Neural-network predictions for real and hypothetical materials (not calculations).

| formula | space group | system | method | remark | result |
|---|---|---|---|---|---|
| Mg$_5$Zn$_5$FeO$_{11}$ | C2/c, monoclinic | - | ML-r²SCAN+U | - | bulk modulus 174 GPa |
| Si$_{0.54}$Mg$_{0.24}$Sc$_{0.22}$O$_{1.65}$ glass | - | - | ML-r²SCAN | a learned potential made the glass | formation energy -3.08 eV/atom |
| Rb$_6$SrSc$_{12}$Br$_4$O$_{20}$ | P6$_3$/mmc, hexagonal | neutral vacancy on the oxygen sublattice (VO), O-rich | ML-r²SCAN | - | formation energy 6.69 eV |
| Pm-3m YZn(100) on P63/mmc NbSe2(0001) | - | - | ML-r²SCAN+rVV10 | this method failed a lab check | work of separation 2.90 J/m² |